Surrogate-model predictions

Crystal; System; Theory; Binding energy (positive if they attract) (Ag_Si(0) + Fe_i(+1) → Ag_Si–Fe_i(+1)) [eV]
silicon; single Fe interstitial as a nearest neighbour of the Ag_Si substitutional defect; surrogate HSE06; 0.87